Task: estimate the ML-DFT (r2SCAN) result for sodium lanthanum yttrium antimonide (Na24La3YSb12) (Pmmm, No. 47).
Answer: electronic part of the relative permittivity at the r²SCAN level 9

Task: estimate the ML-hybrid DFT (HSE06) result for Na3LaTi2Ta2O12 (Pn-3, No. 201).
Answer: ε∞ 4.9

Q: What does ML-hybrid DFT (HSE06) give for magnesium zinc bromide (MgZnBr4) (Cmcm, No. 63)?
A: The ε∞ is 3.4.

Q: What does ML-hybrid DFT (HSE06) give for RbCuBiW2O9 (I-4)?
A: The ε∞ is 4.2.